Cu4TeP8Pt2Se3 (C2), (100) surface | ML-r²SCAN+rVV10 | IP: 5.14 eV
Be2GeSiP4 (Pc) | ML-HSE06 hybrid DFT | estimated bandgap energy: 1.54 eV
Ti6PbBi2 (P-62m) | ML-r2SCAN meta-GGA | ω_p: 1.27 eV
HfTaCu10MoIr7 (Pm), (010) face | ML-RPBE | E_ads(S) from RPBE: -1.89 eV
La2Sn5 on top of AlGaAs2(001) | ML-r2SCAN meta-GGA | interfacial energy per unit area (γ_int): -0.02 J/m²
Y2Ag2SeTe3 (Cm) | ML-HSE06 hybrid DFT | electronic dielectric constant: 8.7
BaAg2GeS4 (P3121), (0001) face | ML-r2SCAN meta-GGA | IP: 4.17 eV
Zn5Si2Ge3Sb10 (Cmcm) | ML-r²SCAN, without spin-orbit coupling, over all directions | effective mass of electrons: 0.184 m₀
CsCl-type RhZn, Rh–Zn antisite pair, charge: 0 | ML-r2SCAN meta-GGA | total energy change on exchanging the positions of two nearby atoms: 1.41 eV
Mn2Cu3Pd5Pt5Au7 (F-43m) | ML-r2SCAN meta-GGA | ω_p: 4.34 eV
Mn12AgGe9N2O36 (P-1) | ML-HSE06 hybrid DFT | electronic dielectric constant: 3.90
Ag2Pd3RuAu2O10 (P312) | ML-r2SCAN meta-GGA | ω_p: 0.86 eV
single-layer Bi2Se3/Pb(100) interface | ML-r²SCAN+rVV10 with HSE06 band edges (remark: this method failed a lab check) | Φ_Bn: -0.82 eV
cubic GaN(110)/trigonal La2O2Se(01-11) heterointerface | ML-r²SCAN+rVV10 with HSE06 band edges | VBO (GaN − La2O2Se): -0.51 eV
amorphous In0.5Si0.5O1.07N0.46/Ga2AsP heterojunction | ML-r²SCAN with hybrid band edges (remark: a learned potential made the glass; this method failed a lab check) | conduction band discontinuity (In0.5Si0.5O1.07N0.46 minus Ga2AsP): -0.31 eV
Li in Cu at 500 K | ML-r2SCAN meta-GGA | intergranular segregation free energy: -0.25 eV
Sc2Ru6B (Fm-3m), (311) face | ML-r2SCAN meta-GGA | WF: 4.14 eV
ScZr2N2 (Immm) | ML-r2SCAN meta-GGA | ω_p: 4.13 eV
CaNi2F8 (C2), 300 K | ML-r²SCAN+U | isotopically pure lattice thermal conductivity: 2.35 W m-1 K-1
cubic Au(100) on top of cubic KI(100) | ML-r²SCAN+rVV10 with HSE06 band edges (remark: this method failed a lab check) | Φ_Bn: 2.42 eV
Fe5IrPd2 (P-4m2) | ML-r2SCAN meta-GGA | ω_p: 5.02 eV
K2EuP2Pb2Se3S7 (C2), neutral S vacancy defect, sulfur-rich environment | ML-r²SCAN+rVV10 | defect formation enthalpy ΔH_f: 1.44 eV
Ca5Re6W4O5 (I4/mmm) | ML-r2SCAN meta-GGA | modulus of elasticity in shear: 91 GPa
FeNO4 (I41md) | ML-r2SCAN meta-GGA | total (electronic + ionic) dielectric constant: 13.0